Surrogate-model predictions

ML-r²SCAN+rVV10 gives Pnma Sb2Se3(101) grown on P4/nmm BaZrN2(001) an ideal work of separation of 0.5 J m-2. ML-r²SCAN+rVV10 gives Pnnm Pd2B(010) grown on C2/m Zn2V2O7(110) (remark: this method failed a lab check: work of separation) an ideal work of separation of 0.9 J m-2.